# Surrogate-model predictions for known or invented materials (not calculations)

1. CuMnPt2O6 (Cmmm): ML-r²SCAN+U logarithmic volume derivative of the magnetic moment 0.14
2. CaBiAsF (P4/nmm): ML-r²SCAN volume-normalized absorption cross section of a small nanosphere in water (700–1350 nm) 6.50 μm²/μm³
3. zinc bismuth fluoride ZnBi$_2$F$_8$ (C2/m): ML-HSE predicted E$_g$ (with SOC) 5.24 eV
4. Lu$_2$Al$_2$Tl$_3$AgO$_8$ (Ibam): ML-r²SCAN absolute infrared intensity of the most intense band 2075 km/mol
5. NdLa$_2$ intermetallic (Fd-3m): ML-r²SCAN absorptive part of the interband relative permittivity at 0.75 eV 62
6. V2GaErO8 (P-3m1): ML-r²SCAN (remark: 4f levels left out) predicted change in band gap per unit volumetric strain -2.13 eV
7. SiScGeI$_3$ (P2$_1$/m): ML-r²SCAN+rVV10 shifted to the HSE06 gap ideal solar cell efficiency η (thickness L = 0.5 μm, direct absorption) 20.4 %
8. CsAg$_2$SbCl$_6$ (R3): ML-r²SCAN+U+rVV10 shifted to the HSE06 gap ideal solar cell efficiency η (thickness L = 0.5 μm, direct absorption) 0.3 %